Approximate values: calculated results with some random noise added.

As for F in an interstitial position paired with F in an interstitial position in gallium nitride (GaN) (remark: F_i can rearrange into a lower defect), the pair binding energy (positive = bound) for F(i)^{-} + F(i)^{0} → (F(i)-F(i))^{-} with approximate HSE06 comes out at 1.41 eV.
For the pair binding energy (positive = bound) for Li(Be)^{-} + H(i)^{+} → (Li(Be)-H(i))^{0} for Li on Be's site next to interstitial H in wurtzite BeO (P63mc), the approximate PBE0 value is 1.1 eV.
With the approximate PBE0 functional, the pair binding energy (positive = bound) for La(Hf)^{0} + N(O)^{4+} → (La(Hf)-N(O))^{4+} for substitutional La on the Hf site paired with substitutional N on the O site in monoclinic hafnium oxide (remark: La_Hf–N_O(+4) may not be converged; the host may rearrange around La_Hf–N_O(+4)) works out to 1.20 eV.
Entry for substitutional Nb on the Sn site paired with a missing O atom in rutile tin dioxide (P4_2/mnm, #136): approximate HSE06 pair binding energy (positive = bound) for EF = Ev + Eg/2 = -0.58 eV.
We consider substitutional C on the N site paired with substitutional C on the Si site in beta-silicon nitride (P6_3/m, #176), for which the approximate HSE06 pair binding energy (positive = bound) for C(N)^{+} + C(Si)^{+} → (C(N)-C(Si))^{2+} is 0.30 eV.
Applied to substitutional Ge on the Zr site paired with substitutional Y on the Zr site in monoclinic zirconia (remark: the host may rearrange around Ge_Zr–Y_Zr(+1)), approximate PBE0 gives the pair binding energy (positive = bound) for Ge(Zr)^{+} + Y(Zr)^{0} → (Ge(Zr)-Y(Zr))^{+} as 0.52 eV.
With approximate HSE06, the pair binding energy (positive = bound) for Hf(Al)^{+} + v(N)^{-} → (Hf(Al)-v(N))^{0} for substitutional Hf on the Al site paired with a missing N atom in aluminum nitride (AlN) is 2.58 eV.
As for substitutional N on the O site paired with a missing O atom in o-hafnium oxide (Pca2_1, #29) (remark: a level of N_O–v_O may be missing), the pair binding energy (positive = bound) for N(O)^{+} + v(O)^{2+} → (N(O)-v(O))^{3+} with approximate r2SCAN comes out at 0.3 eV.
Method: approximate HSE06; property: pair binding energy (positive = bound) for EF = Ev + Eg/2; structure: P on Te's site next to a vacancy of Zn in ZnTe (F-43m) (remark: P_Te–v_Zn can rearrange into a lower defect); value: -0.61 eV.
Result for substitutional F on the O site paired with substitutional Mg on the Hf site in monoclinic hafnium oxide, approximate HSE06 level, pair binding energy (positive = bound) for n-type limit, EF = Ec: about 0.72 eV.
In approximate HSE06, the pair binding energy (positive = bound) for p-type limit, EF = Ev associated with As on the Ga site paired with H in an interstitial position in gallium arsenide (GaAs) is about -0.04 eV.
In the approximate HSE06 description of N on O's site next to N on O's site in Cu2O (Pn-3m), the pair binding energy (positive = bound) for EF = Ev + Eg/2 is about -0.08 eV.
The entry for substitutional Ga on the Si site paired with substitutional Mg on the Si site in 4H-silicon carbide records the approximate r2SCAN pair binding energy (positive = bound) for Ga(Si)^{-} + Mg(Si)^{-} → (Ga(Si)-Mg(Si))^{2-} as -0.41 eV.
Method: approximate HSE06; property: pair binding energy (positive = bound) for n-type limit, EF = Ec; structure: substitutional Ti on the Mo site paired with H in an interstitial position in 2H-molybdenum disulfide; value: about 0.66 eV.
For a system consisting of substitutional S on the O site paired with substitutional W on the Hf site in baddeleyite-type hafnium oxide (remark: some electrons of S_O–W_Hf(-3) may be the host's own; some electrons of W_Hf(-3) may be the host's own; a level of S_O–W_Hf may be missing), the approximate r2SCAN pair binding energy (positive = bound) for S(O)^{0} + W(Hf)^{3-} → (S(O)-W(Hf))^{3-} is 1.6 eV.
Entry for La on Zr's site next to Y on Zr's site in HfZrO4 (Pc, an ordered alloy) (remark: the host may rearrange around La_Zr–Y_Zr(+1); the host may rearrange around La_Zr(+1)): approximate PBE0 pair binding energy (positive = bound) for La(Zr)^{+} + Y(Zr)^{0} → (La(Zr)-Y(Zr))^{+} = 0.62 eV.
If approximate r2SCAN is used for S on O's site next to interstitial N in monoclinic HfO2 (P21/c) (remark: S_O–N_i(-3) may not be converged; S_O–N_i can rearrange into a lower defect; N_i(-3) can rearrange into a lower defect; the host may rearrange around N_i(-3); N_i can rearrange into a lower defect; a level of S_O–N_i may be missing), the resulting pair binding energy (positive = bound) for S(O)^{0} + N(i)^{3-} → (S(O)-N(i))^{3-} is about 0.58 eV.
For substitutional F on the O site paired with a missing O atom in cubic scandium oxide, the pair binding energy (positive = bound) for F(O)^{+} + v(O)^{2+} → (F(O)-v(O))^{3+} at the approximate HSE06 level of theory is about -0.49 eV.
